# A fitted model's guesses for real and hypothetical materials

Calculations on monolayer MoSi2N4 on TiC(100) with ML-r2SCAN+rVV10 with HSE06 band edges (remark: this method failed a lab check) yield an E_c − E_F at the interface of 0.77 eV.